{"formula": "GaAgSe₂", "sg": "I4̄2d, tetragonal", "xc": "ML-r2SCAN + spin-orbit coupling", "conduction-band spin-splitting coefficient α [eV Å]": 0.1297}
{"formula": "IrCaAs₄", "sg": "Pmma, orthorhombic", "xc": "ML-r²SCAN", "imaginary part of the relative permittivity at 633 nm": 13.5}
{"formula": "Ga₅Ir₆Gd", "sg": "Fddd, orthorhombic", "xc": "ML-r²SCAN", "unscreened Drude ħω_p [eV]": 3.27}
{"formula": "CeY3O6", "sg": "P21/m", "case": "(100) surface", "xc": "ML-r²SCAN", "directionally averaged tensile surface stress [N/m]": -0.13}
{"formula": "In₂Pt₉Pd", "sg": "P4/mmm, tetragonal", "xc": "ML-r²SCAN", "interband ε2 at 0.5 eV": 126}
{"formula": "MoVSiO₅", "sg": "C2/c, monoclinic", "xc": "ML-r2SCAN+U", "largest atomic magnetic moment [μ_B]": 1.79}
{"formula": "PtNi₃Co", "sg": "C2/m, monoclinic", "xc": "ML-r²SCAN", "density of states at the Fermi energy [per eV per atom]": 0.98}
{"formula": "NaAsSeS", "sg": "Pm, monoclinic", "case": "T = 300 K", "xc": "ML-r2SCAN+rVV10", "anharmonic phonon line width in % of frequency (heat-capacity-weighted average)": 3.87}
{"formula": "ScAu2Al2", "sg": "I4/mmm", "xc": "ML-r²SCAN", "interband ε2 at 5 eV": 6.36}
{"formula": "W₅Si₂", "sg": "P4₁2₁2, tetragonal", "xc": "ML-r²SCAN", "width of the largest phonon bandgap [cm^-1]": 80}
{"formula": "Pm-3m SrTiO3(110) on Cc Ga2S3(010)", "xc": "ML-r2SCAN+rVV10 with HSE06 band edges", "conduction band lineup (film measured from the substrate) [eV]": -1.46}
{"formula": "GaRhMnTi", "sg": "I4̄m2, tetragonal", "xc": "ML-r2SCAN + spin-orbit coupling", "linear-in-k valence-band spin-splitting parameter [eV Å]": 0.0589}